Surrogate-model predictions for materials that may not exist (not first-principles results).

Formula	Symmetry	Method	E_onset (direct absorption, α = 10/μm) [eV]
Rb2Ga3As5O18	C2/c	ML-r²SCAN shifted to the HSE06 gap	6.3